Estimated by a model fitted to DFT

Q: What does estimated r2SCAN+rVV10 give for Cu2SnTe3(010)/FeSi(110) (remark: this method failed a lab check: work of separation)?
A: The interfacial work of separation is 1.98 J m⁻².

Task: estimate the estimated r2SCAN+rVV10 result for I4/mmm MoSi2(110) on Cccm SrGa2Te4(110) (remark: this method failed a lab check: work of separation).
Answer: interfacial work of separation 1.25 J m⁻²

Task: estimate the estimated r2SCAN+rVV10 result for TaTe4(100)/CdCl2(0001) (remark: this method failed a lab check: work of separation).
Answer: interfacial work of separation 0.19 J m⁻²

Q: What does estimated r2SCAN+rVV10 give for TaTe4(100)/Ti3AlC(100)?
A: The interfacial work of separation is 1.52 J m⁻².

Task: estimate the estimated r2SCAN+rVV10 result for Fe(110) bonded to KBr(110) (remark: this method failed a lab check: a work of adhesion's change between two substrates).
Answer: interfacial work of separation 0.5 J m⁻²

Q: What does estimated r2SCAN+rVV10 give for LaSn3(110)/FeP2(010) (remark: this method failed a lab check: work of separation)?
A: The interfacial work of separation is 1.96 J m⁻².

Task: estimate the estimated r2SCAN+rVV10 result for Mo3Si(110)/Nb3B4(001).
Answer: interfacial work of separation 4.61 J m⁻²

Task: estimate the estimated r2SCAN+rVV10 result for Ni(001) bonded to W2C(101) (remark: this method has passed no lab check, and failed one on pairs that react).
Answer: interfacial work of separation 4.52 J m⁻²